A fitted model's guesses for materials that may not exist (not simulated directly)

Calculations on Ba$_{3}$S$_{2}$Se (space group C2/c, no. 15) with ML-r2SCAN+rVV10 shifted to the HSE06 gap yield a n$_{c}$(589 nm) of 2.26.